Q: What does ML-r2SCAN+U give for Mn3Mg5O8 (R-3m, #166) (remark: without LO-TO splitting)?
A: The highest-frequency Γ mode without LO–TO splitting is 589 1/cm.

Q: What does ML-r²SCAN give for Hf2NaN3 (Cmcm, #63) (remark: without LO-TO splitting)?
A: The highest-frequency Γ mode without LO–TO splitting is 808 1/cm.

Task: estimate the ML-r2SCAN+U result for BiCoO4 (P21/c, #14) (remark: without LO-TO splitting).
Answer: highest-frequency Γ mode without LO–TO splitting 677 1/cm

Q: What does ML-r2SCAN+U give for Mn2BiO5 (P-1, #2) (remark: without LO-TO splitting)?
A: The highest-frequency Γ mode without LO–TO splitting is 679 1/cm.

Q: What does ML-r2SCAN+U give for Mn4Ca3BaO12 (P-3m1, #164) (remark: without LO-TO splitting)?
A: The highest-frequency Γ mode without LO–TO splitting is 773 1/cm.

Task: estimate the ML-r2SCAN+U result for Sn5Ni3Li4O16 (P1, #1) (remark: without LO-TO splitting).
Answer: highest-frequency Γ mode without LO–TO splitting 701 1/cm

Task: estimate the ML-r²SCAN result for C6H9N3O5 (P-1, #2) (remark: without LO-TO splitting).
Answer: highest-frequency Γ mode without LO–TO splitting 3458 1/cm

Q: What does ML-r²SCAN give for Ti5Ag4H20C15N8O8 (P-1) (remark: without LO-TO splitting)?
A: The highest-frequency Γ mode without LO–TO splitting is 3414 1/cm.

Q: What does ML-r2SCAN+rVV10 give for Sc2SiBSe (R3m, #160) (remark: without LO-TO splitting)?
A: The highest-frequency Γ mode without LO–TO splitting is 647 1/cm.

Task: estimate the ML-r²SCAN result for Na2Te3O7 (P-1, #2) (remark: without LO-TO splitting).
Answer: highest-frequency Γ mode without LO–TO splitting 795 1/cm

Task: estimate the ML-PBE0 result for Ba2Hf3O8 (C2/m) (remark: without LO-TO splitting).
Answer: highest-frequency Γ mode without LO–TO splitting 663 1/cm

Q: What does ML-r²SCAN give for IrMgNaH6 (P-43m, #215) (remark: without LO-TO splitting)?
A: The highest-frequency Γ mode without LO–TO splitting is 2172 1/cm.

Task: estimate the ML-r2SCAN+rVV10 result for CdMnCaNa2Te4 (Ibam, #72) (remark: without LO-TO splitting).
Answer: highest-frequency Γ mode without LO–TO splitting 218 1/cm

Task: estimate the ML-r2SCAN+U result for HfTl2O5 (C2/c, #15) (remark: without LO-TO splitting).
Answer: highest-frequency Γ mode without LO–TO splitting 686 1/cm

Task: estimate the ML-r2SCAN+U result for MnTaO4·H2O (C2/c, #15) (remark: without LO-TO splitting).
Answer: highest-frequency Γ mode without LO–TO splitting 3369 1/cm

Task: estimate the ML-r²SCAN result for MgTiN2 (Pnma) (remark: without LO-TO splitting).
Answer: highest-frequency Γ mode without LO–TO splitting 786 1/cm

Q: What does ML-r²SCAN give for Sb2Cu3Sc8 (C2/m) (remark: without LO-TO splitting)?
A: The highest-frequency Γ mode without LO–TO splitting is 252 1/cm.

Task: estimate the ML-r²SCAN result for Na7O2BrCl2 (I4/mmm, #139) (remark: without LO-TO splitting).
Answer: highest-frequency Γ mode without LO–TO splitting 444 1/cm

Q: What does ML-r²SCAN give for FePdC2 (P4/nmm, #129) (remark: without LO-TO splitting)?
A: The highest-frequency Γ mode without LO–TO splitting is 1088 1/cm.

Task: estimate the ML-r2SCAN+U result for ReNiDy2O6 (P21/c, #14) (remark: without LO-TO splitting).
Answer: highest-frequency Γ mode without LO–TO splitting 709 1/cm

Task: estimate the ML-r²SCAN result for Mg8Si2SnGe (Ibca) (remark: without LO-TO splitting).
Answer: highest-frequency Γ mode without LO–TO splitting 331 1/cm

Q: What does ML-r²SCAN give for PtHgHf4K5N3O18 (P21/c, #14) (remark: without LO-TO splitting)?
A: The highest-frequency Γ mode without LO–TO splitting is 1239 1/cm.

Task: estimate the ML-HSE result for Ti2La3NaO9 (P21/c, #14) (remark: without LO-TO splitting).
Answer: highest-frequency Γ mode without LO–TO splitting 793 1/cm

Task: estimate the ML-r2SCAN+rVV10 result for InZnAgSe3 (Cm, #8) (remark: without LO-TO splitting).
Answer: highest-frequency Γ mode without LO–TO splitting 232 1/cm

Q: What does ML-r2SCAN+rVV10 give for Cd8Mg8SrBaAs12 (C2221, #20) (remark: without LO-TO splitting)?
A: The highest-frequency Γ mode without LO–TO splitting is 303 1/cm.

Q: What does ML-r²SCAN give for Sn2K4AsP3O14 (P-1, #2) (remark: without LO-TO splitting)?
A: The highest-frequency Γ mode without LO–TO splitting is 1167 1/cm.

Task: estimate the ML-r²SCAN result for MoFeCsO5 (P-1, #2) (remark: without LO-TO splitting).
Answer: highest-frequency Γ mode without LO–TO splitting 941 1/cm

Q: What does ML-r2SCAN+rVV10 give for HoCsTe2 (R-3m, #166) (remark: without LO-TO splitting)?
A: The highest-frequency Γ mode without LO–TO splitting is 149 1/cm.

Q: What does ML-r²SCAN give for Ba2La2CdW2O12 (R-3) (remark: without LO-TO splitting)?
A: The highest-frequency Γ mode without LO–TO splitting is 824 1/cm.

Task: estimate the ML-r²SCAN result for PbSnF6 (R-3) (remark: without LO-TO splitting).
Answer: highest-frequency Γ mode without LO–TO splitting 577 1/cm

Q: What does ML-r2SCAN+rVV10 give for AsSe (P-1, #2) (remark: without LO-TO splitting)?
A: The highest-frequency Γ mode without LO–TO splitting is 286 1/cm.

Q: What does ML-r²SCAN give for CaBa2H6 (Pnma, #62) (remark: without LO-TO splitting)?
A: The highest-frequency Γ mode without LO–TO splitting is 1142 1/cm.